Estimates, from a fitted model

For each compound: ML-estimated in-plane lattice constant [Å]; ML-estimated coefficient of linear thermal expansion [10⁻⁶/K]; ML-estimated atomic volume [Å³]; ML-estimated Young's modulus [GPa]
Sr₂CuI₂H₂O₂Cl (#142) | 8.04 20.5 21 34.5
TlZn₂CdSr₂O₆F (#163) | 5.633 11.0 14.1 107
Bi₃S₂Se (#164) | 4.187 16.2 28 48.5
NiFeGeO4 (Fd-3m) | 8.41 7.6 10.3 177
CrNa₉Te₆O₂₄ (#167) | 8.00 20.7 12.7 96
CeSnPd₃ (#221) | 5.054 14.0 19.2 100
Cs₄BeP₂ (#166) | 6.152 30.6 40 16.3
YCu₂Si₂ (#139) | 3.969 12.5 15.7 184
NiPd₄O₅ (#123) | 3.190 7.3 11.3 112
K₂Sn₂Sb₂O (#139) | 5.292 23.5 30 34.0
Na₂Co₂Cu₃F₁₂ (#198) | 7.29 18.6 12.0 63
Zn₁.₆₈₅In₂.₂₁S₄.₉Se₀.₁ (#186) | 3.828 10.1 23 57
SmPt4Ge6 (I-42m) | 7.47 11.0 18.0 105
CuCr1.07Ga0.93O4 (Fd-3m) | 8.17 7.7 10.1 194
Si5H5MnAs3O6 (R-3c) | 9.75 11.3 15.3 42.9
LaCu₂Sn₃ (#191) | 5.102 15.1 22 100
Mn₃₂Al₁₈Fe₆P₄₄ (#221) | 4.843 12.7 14.8 158
ErZnGaO₄ (#166) | 3.542 7.1 12.2 173
PrInCo (#189) | 7.32 13.6 22 85
InCu (Pm-3m) | 3.669 21.1 17.4 81
Fe₂.₇Cr₀.₃Ir (#194) | 3.911 10.5 12.6 287
Mn₀.₀₁₇Mg₀.₀₀₃MoSe₂ (#194) | 3.268 8.8 20 80
Cr₁.₉₆₉V₀.₀₁₈₅P₀.₀₀₀₂O₃ (#167) | 5.027 7.5 9.6 308
Nb₀.₂₅Ti₄.₇₅Si₃ (#193) | 7.62 10.3 15.6 245
Gd4Mg8Ge15 (Pm-3n) | 8.40 14.8 21 86
K2Te19In12 (R-3) | 9.73 14.8 36 27.8
TlMnTe₂ (#119) | 4.319 16.9 30 31.9
InAsH₅NO₅ (#96) | 7.66 20.4 10.1 43.1
LiCuP₂NO₁₁ (#178) | 8.08 16.8 12.9 45.5
LaCo0.16Ni0.84O3 (R-3c) | 5.529 13.2 11.4 159
ordered GaTe₀.₅Se₀.₅ (#194) | 3.940 10.8 27 43.4
YMn₂SiAl (#139) | 4.395 13.2 16.8 162